amorphous Si31.6Ta2.5Y2.2O45.2N18.5 by ML-r2SCAN (remark: a learned potential made the glass) → per-atom formation energy -2.32 eV atom⁻¹